Values estimated by a neural network for materials that may not exist (not simulated directly).

compound; space group; method; remark; result
non-crystalline AlSiON (21.6 at.% Al, 19.2 at.% Si, 36.1 at.% O and 23.1 at.% N); -; ML-r2SCAN with HSE06's shift; "a learned potential made the glass; this method failed a lab check"; predicted E_Tauc 5.15 eV
GaGd₃GeSiSe₃; P4̄m2, tetragonal; ML-DFT (r2SCAN); -; shear modulus 48.6 GPa
Hg₄SiSe₆; C222, orthorhombic; ML-r2SCAN+rVV10; -; CBM effective mass 0.085 m_e
C₇H₈Br₂O₃; Pnma, orthorhombic; ML-r2SCAN+rVV10; -; effective mass of holes 5.8 m_e